ML-r²SCAN+rVV10 shifted to the HSE06 gap gives C$_4$H$_{16}$F$_2$CuN$_4$O$_8$ in P$\bar{1}$ an absorption threshold for vertical transitions at α = 10 μm⁻¹ of 6.85 eV.
ML-r²SCAN+rVV10 shifted to the HSE06 gap gives Ga$_2$P$_3$Br$_{12}$NO$_3$F$_6$ in P$\bar{1}$ an absorption threshold for vertical transitions at α = 10 μm⁻¹ of 3.99 eV.
ML-r²SCAN+rVV10 shifted to the HSE06 gap predicts that Pb$_3$Te$_2$Na$_2$ in C2/m has an absorption threshold for vertical transitions at α = 10 μm⁻¹ of 1.46 eV.
ML-r²SCAN+U shifted to the HSE06 gap predicts that AgCu2CoF8 in P1 has an absorption threshold for vertical transitions at α = 10 μm⁻¹ of 1.58 eV.
ML-r²SCAN shifted to the HSE06 gap predicts that FrNbF$_6$ in P4$_2$/mcm has an absorption threshold for vertical transitions at α = 10 μm⁻¹ of 7.81 eV.
ML-r²SCAN+U shifted to the HSE06 gap predicts that Cu$_5$FeSc$_4$Al$_2$O$_{13}$ in P$\bar{6}$m2 has an absorption threshold for vertical transitions at α = 10 μm⁻¹ of 2.83 eV.
ML-r²SCAN+U shifted to the HSE06 gap predicts that VCo$_3$Ir$_6$O$_{14}$ in Fd$\bar{3}$m has an absorption threshold for vertical transitions at α = 10 μm⁻¹ of 2.48 eV.
ML-r²SCAN+rVV10 shifted to the HSE06 gap predicts that Ca2MgTl2Cl8 in Cmcm has an absorption threshold for vertical transitions at α = 10 μm⁻¹ of 5.75 eV.
ML-r²SCAN+rVV10 shifted to the HSE06 gap predicts that CuGaZrSe$_3$ in Cmcm has an absorption threshold for vertical transitions at α = 10 μm⁻¹ of 1.84 eV.
ML-r²SCAN shifted to the HSE06 gap gives Y2TeO6 in Immm an absorption threshold for vertical transitions at α = 10 μm⁻¹ of 5.53 eV.
ML-r²SCAN shifted to the HSE06 gap predicts that K2LaFeO6 in Cmcm has an absorption threshold for vertical transitions at α = 10 μm⁻¹ of 1.67 eV.
ML-r²SCAN shifted to the HSE06 gap gives MgCa$_2$F$_7$ in C2/m an absorption threshold for vertical transitions at α = 10 μm⁻¹ of 2.80 eV.
ML-r²SCAN+U shifted to the HSE06 gap predicts that NiSe$_2$(PO$_4$)$_3$ in P$\bar{1}$ has an absorption threshold for vertical transitions at α = 10 μm⁻¹ of 2.19 eV.
ML-r²SCAN shifted to the HSE06 gap gives Ca$_2$GaBiS$_5$ in Cmc2$_1$ an absorption threshold for vertical transitions at α = 10 μm⁻¹ of 3.41 eV.
ML-r²SCAN+rVV10 shifted to the HSE06 gap predicts that C$_{18}$H$_{14}$F$_4$I$_2$N$_2$S$_2$ in P$\bar{1}$ has an absorption threshold for vertical transitions at α = 10 μm⁻¹ of 4.10 eV.
ML-r²SCAN+U shifted to the HSE06 gap predicts that Si3Sb10Pb10S28O4 in P21 has an absorption threshold for vertical transitions at α = 10 μm⁻¹ of 2.82 eV.
ML-r²SCAN+rVV10 shifted to the HSE06 gap predicts that Ba3SnS4 in P4/mmm has an absorption threshold for vertical transitions at α = 10 μm⁻¹ of 2.07 eV.
ML-r²SCAN shifted to the HSE06 gap + spin-orbit coupling gives K$_9$Lu$_3$Tl$_3$ZnCl$_{23}$ in I4/mcm an absorption threshold for vertical transitions at α = 10 μm⁻¹ of 5.27 eV.
ML-r²SCAN+rVV10 shifted to the HSE06 gap predicts that C14H18Cl2N2O2 in P1 has an absorption threshold for vertical transitions at α = 10 μm⁻¹ of 4.25 eV.
ML-r²SCAN shifted to the HSE06 gap gives HgLa$_2$S$_4$ in Fd$\bar{3}$m an absorption threshold for vertical transitions at α = 10 μm⁻¹ of 2.79 eV.
ML-r²SCAN shifted to the HSE06 gap gives TlF$_2$ in C2/c an absorption threshold for vertical transitions at α = 10 μm⁻¹ of 3.74 eV.
ML-r²SCAN+U shifted to the HSE06 gap gives Ti$_2$CrCu$_3$F$_{17}$ in P2 an absorption threshold for vertical transitions at α = 10 μm⁻¹ of 4.01 eV.
ML-r²SCAN shifted to the HSE06 gap gives Dy$_3$CuGeS$_7$ in P6$_3$ an absorption threshold for vertical transitions at α = 10 μm⁻¹ of 3.56 eV.
ML-r²SCAN+rVV10 shifted to the HSE06 gap predicts that Be$_{12}$H$_{13}$N$_3$O$_4$S in P$\bar{1}$ has an absorption threshold for vertical transitions at α = 10 μm⁻¹ of 7.02 eV.
ML-r²SCAN+U+rVV10 shifted to the HSE06 gap gives BaPuTa$_4$Cu$_3$O$_{14}$ in R3m an absorption threshold for vertical transitions at α = 10 μm⁻¹ of 2.70 eV.
ML-r²SCAN+rVV10 shifted to the HSE06 gap gives Li3Sc2InPo4Se2 in P4/mmm an absorption threshold for vertical transitions at α = 10 μm⁻¹ of 1.80 eV.
ML-r²SCAN shifted to the HSE06 gap gives BaSn(BO3)2 in R-3 an absorption threshold for vertical transitions at α = 10 μm⁻¹ of 6.62 eV.
ML-r²SCAN shifted to the HSE06 gap gives Ba$_2$Ag$_2$TeSeF$_2$ in P4mm an absorption threshold for vertical transitions at α = 10 μm⁻¹ of 3.39 eV.
ML-r²SCAN+U shifted to the HSE06 gap predicts that La$_3$MoS$_6$ in Cm has an absorption threshold for vertical transitions at α = 10 μm⁻¹ of 1.99 eV.
ML-r²SCAN+U shifted to the HSE06 gap predicts that LiCaVH6 in P312 has an absorption threshold for vertical transitions at α = 10 μm⁻¹ of 2.96 eV.
ML-r²SCAN shifted to the HSE06 gap predicts that ZnGeF$_6$ in Fm$\bar{3}$m has an absorption threshold for vertical transitions at α = 10 μm⁻¹ of 8.45 eV.
ML-r²SCAN+rVV10 shifted to the HSE06 gap gives AuAlS$_2$ in R$\bar{3}$m an absorption threshold for vertical transitions at α = 10 μm⁻¹ of 3.46 eV.